Calculated results with some random noise added

monoclinic HfO2, O interstitial directly beside the O_i defect by approximate HSE06 (remark: O_i–O_i(0) is lower with its parts further apart) -> binding energy for O_i(0) + O_i(0) → O_i–O_i(0) 0.09 eV